- Ni(111) on YAlO3(010) (orthorhombic perovskite structure): ML-r2SCAN+rVV10 with HSE06 band edges electron barrier 4.12 eV
- Ag9ZnIn2 (P4/mmm): ML-r2SCAN plasma frequency 7.80 eV
- Ag2BeGeS4 (I-4), Mn on Ge's site: ML-HSE06 (remark: further charges may be stable) transition level above valence band (0/-1) 0.77 eV
- PdCrTe4 (C2/m), neutral Te vacancy, Te-rich: ML-r2SCAN+rVV10 formation energy 1.41 eV
- monoclinic Cu8AlGe2 (No. 12): ML-r2SCAN plasma frequency 6.51 eV
- hexagonal MoS2 (No. 194), substitutional N on the S site: ML-HSE06 (remark: further charges may be stable) transition level above valence band (0/-1) 0.18 eV
- orthorhombic MgMn4O8 (No. 44): ML-r2SCAN+U (remark: without LO-TO splitting) highest zone-center phonon frequency 690 cm⁻¹
- Ru with H in solid solution (400 K): ML-r2SCAN free energy of segregation to grain boundaries -0.53 eV
- a-In0.42Si0.35N0.12H0.11 (2.512 g/cc): ML-r2SCAN+rVV10 (remark: a learned potential made the glass) Young's modulus 92 GPa
- InAs1−xPx (x = 0.1875)/AlxGa1−xSb (x = 0.1875) heterojunction on a (001) GaSb substrate: ML-HSE06 + spin-orbit coupling (remark: this method failed a lab check) hole barrier from the first layer into the second -0.54 eV
- trigonal Lu2ZrN2(0001) (No. 164): ML-PBEsol work function 4.22 eV
- triclinic K4Cu2Ni3O8(11-1) (No. 1), from the bulk band edges: ML-r2SCAN+U ionization potential 3.81 eV